Approximate values from a learned model for known or invented materials (not simulated directly).

Task: estimate the ML-revTPSS result for Nb₅Re₃ (Im3̄m).
Answer: volume 16 Å3/atom

Q: What does ML-r2SCAN+rVV10 give for Mg₂ZnBi₂ (P2₁/m)?
A: The volume is 26 Å3/atom.

Q: What does ML-r2SCAN give for Ag₂BiGa (P4/mmm)?
A: The volume is 21 Å3/atom.

Task: estimate the ML-r2SCAN result for IrRhZn (I4mm).
Answer: volume 14 Å3/atom